Estimated by a model fitted to DFT

- β-Ga₂O₃, Ca substitutional on Ga paired with vanadium in an interstitial position: surrogate hybrid DFT (HSE06) (remark: shallow levels aren't counted) E(1+/0) - E_VBM 3.54 eV
- alpha-quartz SiO2 (P3221), Sb_Si-H_i pair: ML-HSE06 (remark: shallow levels aren't counted) 0/-2 level relative to the VBM 6.75 eV